Output of a DFT surrogate for materials that may not exist:

Pmc21 AlGaN2(100) [wurtzite (11-20)] on Pc Ag2ZnSiS4(010) by ML-r²SCAN+rVV10 with HSE06 band edges => valence band offset of AlGaN2 with respect to Ag2ZnSiS4 -0.7 eV
I-42m Cu2CdSnS4(103) on Pbcn BiVO4(001) by ML-r²SCAN+rVV10 with HSE06 band edges => valence band offset of Cu2CdSnS4 with respect to BiVO4 2.5 eV
CaZnF4(112) (I41/a)/NiWO4(120) (P2/c) heterointerface, coincidence cell 2 by ML-r²SCAN+rVV10 with HSE06 band edges => valence band offset of CaZnF4 with respect to NiWO4 -2.5 eV
WS2(0001) (P63/mmc)/BAs(110) (F-43m) heterointerface by ML-r²SCAN+rVV10 with HSE06 band edges => valence band offset of WS2 with respect to BAs -0.1 eV
Ag4SiO4(110) (P42/n)/SrZnO2(100) (Pnma) heterointerface, coincidence cell 2 by ML-r²SCAN+rVV10 with HSE06 band edges => valence band offset of Ag4SiO4 with respect to SrZnO2 0.0 eV
Sr2Ta2O7(010) (Cmcm)/PbTe(100) (Fm-3m) heterointerface by ML-r²SCAN+rVV10 with HSE06 band edges => valence band offset of Sr2Ta2O7 with respect to PbTe -3.0 eV
SiC(110) (F-43m)/MgAl2O4(110) (Fd-3m) heterointerface by ML-r²SCAN+rVV10 with HSE06 band edges => valence band offset of SiC with respect to MgAl2O4 2.8 eV
KI(100) (Fm-3m)/SnO2(110) (P42/mnm) heterointerface by ML-r²SCAN+rVV10 with HSE06 band edges => valence band offset of KI with respect to SnO2 1.4 eV
P3221 SiO2(10-10) on P-3m1 SrMg2As2(0001) by ML-r²SCAN+rVV10 with HSE06 band edges => valence band offset of SiO2 with respect to SrMg2As2 -4.0 eV
SrF2(111) (Fm-3m)/Cu2HgGeS4(001) (I-42m) heterointerface by ML-r²SCAN+rVV10 with HSE06 band edges => valence band offset of SrF2 with respect to Cu2HgGeS4 -4.5 eV
InAs(110) (F-43m)/InGaZnO4(11-20) (R3m) heterointerface by ML-r²SCAN+rVV10 with HSE06 band edges => valence band offset of InAs with respect to InGaZnO4 2.2 eV
P21/m TiS3(10-1) on P63/mmc BN(0001) by ML-r²SCAN+rVV10 with HSE06 band edges => valence band offset of TiS3 with respect to BN 1.2 eV
Rb2PbCl6(111) (Fm-3m)/Ca2ZnN2(001) (I4/mmm) heterointerface, coincidence cell 2 by ML-r²SCAN+rVV10 with HSE06 band edges => valence band offset of Rb2PbCl6 with respect to Ca2ZnN2 -1.8 eV
YSF(10-10) (P63/mmc)/AlGaAs2(100) (P-4m2) [zincblende (110)] heterointerface by ML-r²SCAN+rVV10 with HSE06 band edges => valence band offset of YSF with respect to AlGaAs2 -2.1 eV
PtO2(010) (Pnnm)/Bi2Al4O9(100) (Pbam) heterointerface, coincidence cell 2 by ML-r²SCAN+rVV10 with HSE06 band edges => valence band offset of PtO2 with respect to Bi2Al4O9 -0.3 eV
CuAlS2(110) (I-42d)/Ag5SbS4(010) (Cmc21) heterointerface by ML-r²SCAN+rVV10 with HSE06 band edges => valence band offset of CuAlS2 with respect to Ag5SbS4 0.0 eV
KI(110) (Fm-3m)/Ba2TiO4(001) (P21/c) heterointerface by ML-r²SCAN+rVV10 with HSE06 band edges => valence band offset of KI with respect to Ba2TiO4 0.4 eV
R-3c InF3(01-12) on C2/m NiPS3(001) by ML-r²SCAN+rVV10 with HSE06 band edges => valence band offset of InF3 with respect to NiPS3 -4.4 eV
Sr3V2O8(01-15) (R-3m)/CdSe(10-10) (P63mc) heterointerface by ML-r²SCAN+rVV10 with HSE06 band edges => valence band offset of Sr3V2O8 with respect to CdSe -2.3 eV
Fm-3m K2PdCl6(111) on P4/nmm BaHfN2(001) by ML-r²SCAN+rVV10 with HSE06 band edges => valence band offset of K2PdCl6 with respect to BaHfN2 -1.5 eV
CdSnP2(110) (I-42d)/Lu2SiO5(10-1) (C2/c) heterointerface by ML-r²SCAN+rVV10 with HSE06 band edges => valence band offset of CdSnP2 with respect to Lu2SiO5 3.0 eV
I-43d Bi4Ge3O12(100) on F-43m GaAs(111)A, fit 2 by ML-r²SCAN+rVV10 with HSE06 band edges => valence band offset of Bi4Ge3O12 with respect to GaAs -2.4 eV
R-3m Bi2Te3(0001) on P21/c TaON(100) by ML-r²SCAN+rVV10 with HSE06 band edges => valence band offset of Bi2Te3 with respect to TaON 2.1 eV
CdSe(110) (F-43m)/SnWO4(010) (Pnna) heterointerface by ML-r²SCAN+rVV10 with HSE06 band edges => valence band offset of CdSe with respect to SnWO4 0.0 eV
I4/mmm Sr4P2O(001) on P-3m1 La2O3(01-11) by ML-r²SCAN+rVV10 with HSE06 band edges => valence band offset of Sr4P2O with respect to La2O3 2.5 eV
BeSe(110) (F-43m)/BaTi2O5(10-1) (C2) heterointerface by ML-r²SCAN+rVV10 with HSE06 band edges => valence band offset of BeSe with respect to BaTi2O5 2.1 eV
R-3m RbLaS2(10-14) on P41212 TeO2(110) by ML-r²SCAN+rVV10 with HSE06 band edges => valence band offset of RbLaS2 with respect to TeO2 0.8 eV
La2SiO5(100) (P21/c)/PtAs2(100) (Pa-3) heterointerface by ML-r²SCAN+rVV10 with HSE06 band edges => valence band offset of La2SiO5 with respect to PtAs2 -2.5 eV
AgAlTe2(101) (I-42d)/InGaSb2(100) (P-4m2) [zincblende (110)] heterointerface, coincidence cell 2 by ML-r²SCAN+rVV10 with HSE06 band edges => valence band offset of AgAlTe2 with respect to InGaSb2 -0.8 eV
I4/mmm BaO2(001) on Fd-3m Si(100), fit 2 by ML-r²SCAN+rVV10 with HSE06 band edges => valence band offset of BaO2 with respect to Si -0.8 eV
Ag3PSe4(010) (Pmn21)/FeSe2(001) (Pnnm) heterointerface, coincidence cell 2 by ML-r²SCAN+rVV10 with HSE06 band edges => valence band offset of Ag3PSe4 with respect to FeSe2 -0.1 eV
I-4 ZnIn2Te4(100) on F-43m NbRuSb(110), fit 3 by ML-r²SCAN+rVV10 with HSE06 band edges => valence band offset of ZnIn2Te4 with respect to NbRuSb -0.1 eV